Machine-learning estimates for possibly hypothetical materials (not first-principles results):

crystal; symmetry; theory; r2SCAN high-frequency relative permittivity
Mg₂ZrGeSe₄S₂; C2/m; ML-r2SCAN; 8.1